# Values estimated by a neural network for possibly hypothetical materials (not first-principles results)

* HfSeS (space group #11): ML-r²SCAN+rVV10 shifted to the HSE06 gap refractive index at 589 nm (along c) 3.09
* InAl2S4 (space group #126): ML-r²SCAN shifted to the HSE06 gap + spin-orbit coupling refractive index at 589 nm (along c) 2.46
* CoTaS4 (space group #62): ML-r²SCAN+U shifted to the HSE06 gap refractive index at 589 nm (along c) 3.84
* Ca3HfO7 (space group #63): ML-r²SCAN shifted to the HSE06 gap refractive index at 589 nm (along c) 1.92
* SrAl2Se2S2 (space group #66): ML-r²SCAN+rVV10 shifted to the HSE06 gap refractive index at 589 nm (along c) 2.21
* GaAsO4 (space group #65): ML-r²SCAN shifted to the HSE06 gap refractive index at 589 nm (along c) 2.04
* V10Cu2Ni3Sn5O40 (space group P-1): ML-r²SCAN+U shifted to the HSE06 gap refractive index at 589 nm (along c) 2.06
* K4FeTe3 (space group #176): ML-r²SCAN+rVV10 shifted to the HSE06 gap refractive index at 589 nm (along c) 2.19
* Rb2SbSeCl5 (space group I4mm): ML-r²SCAN+rVV10 shifted to the HSE06 gap refractive index at 589 nm (along c) 2.18
* Sr3MnCdTe2SeO10 (space group #36): ML-r²SCAN shifted to the HSE06 gap refractive index at 589 nm (along c) 2.02
* Sr2CdTiO6 (space group #148): ML-r²SCAN+U shifted to the HSE06 gap refractive index at 589 nm (along c) 2.42
* CsK2Au3N12O36 (space group #14): ML-r²SCAN shifted to the HSE06 gap refractive index at 589 nm (along c) 1.75
* RbNiPO4 (space group #33): ML-r²SCAN shifted to the HSE06 gap refractive index at 589 nm (along c) 1.64
* ZnMnF4 (space group #65): ML-r²SCAN+U shifted to the HSE06 gap refractive index at 589 nm (along c) 1.52
* Ga2AlF6 (space group C2/m): ML-r²SCAN+rVV10 shifted to the HSE06 gap refractive index at 589 nm (along c) 1.69
* Ra2EuTaO6 (space group #148): ML-r²SCAN shifted to the HSE06 gap refractive index at 589 nm (along c) 1.99
* Sr2Ni2O7 (space group C2/m): ML-r²SCAN shifted to the HSE06 gap refractive index at 589 nm (along c) 2.39
* K2TeOS3 (space group #71): ML-r²SCAN+rVV10 shifted to the HSE06 gap refractive index at 589 nm (along c) 2.48
* AgIn5S8 (space group #9): ML-r²SCAN+rVV10 shifted to the HSE06 gap refractive index at 589 nm (along c) 2.67
* CsLiMnTe2 (space group #119): ML-r²SCAN shifted to the HSE06 gap refractive index at 589 nm (along c) 2.37
* BaZnCr2S8 (space group #63): ML-r²SCAN shifted to the HSE06 gap refractive index at 589 nm (along c) 3.32
* Li2CuScF7 (space group #62): ML-r²SCAN shifted to the HSE06 gap refractive index at 589 nm (along c) 1.46
* LuYO2Br2 (space group P4mm): ML-r²SCAN+rVV10 shifted to the HSE06 gap refractive index at 589 nm (along c) 1.99
* ZnNiTiO(PO4)2 (space group Pnma): ML-r²SCAN+U shifted to the HSE06 gap refractive index at 589 nm (along c) 1.84
* PuTeBr (space group #59): ML-r²SCAN+rVV10 shifted to the HSE06 gap refractive index at 589 nm (along c) 2.40
* TlGaSiO4 (space group #159): ML-r²SCAN shifted to the HSE06 gap refractive index at 589 nm (along c) 1.82
* Ba3GaTe4Br (space group #140): ML-r²SCAN shifted to the HSE06 gap refractive index at 589 nm (along c) 2.73
* CuPSe6 (space group #29): ML-r²SCAN+rVV10 shifted to the HSE06 gap refractive index at 589 nm (along c) 3.33
* MgGa2Te4 (space group #82): ML-r²SCAN+rVV10 shifted to the HSE06 gap refractive index at 589 nm (along c) 3.13
* NaNpXeBr7 (space group #15): ML-r²SCAN+rVV10 shifted to the HSE06 gap refractive index at 589 nm (along c) 2.07
* InNiV2O8 (space group P-3m1): ML-r²SCAN+U shifted to the HSE06 gap refractive index at 589 nm (along c) 2.30
* Ca8MgBe2Zn4Te15 (space group #11): ML-r²SCAN+rVV10 shifted to the HSE06 gap refractive index at 589 nm (along c) 2.89